Machine-learning estimates, not calculations

With ML-estimated HSE06, we obtain for the N-Lu pair (N(O)–Lu(Hf)) in polar orthorhombic HfO2 (No. 29) an E_bind (positive if bound) for (Lu(Hf)-N(O))^- formed from Lu(Hf)^- + N(O)^0 of -0.11 eV.
With ML-HSE06, we obtain for Mo on C's site next to Sb on C's site in 4H-SiC (P63mc) (remark: shallow levels aren't counted) a charge-state transition level (+/0) referenced to the VBM of 2.78 eV.
Calculations on the Al-Li pair (Al(i)–Li(Al)) in wurtzite AlN with surrogate HSE06 yield an E_bind (positive if bound) for (Li(Al)-Al(i))^- formed from Li(Al)^2- + Al(i)^+ of 2.33 eV.
Calculations on the Sn-Ca pair (Sn(Al)–Ca(Al)) in alpha-Al2O3 (No. 167) with ML-HSE06 yield an E_bind (positive if bound) for neutral defects of 5.57 eV.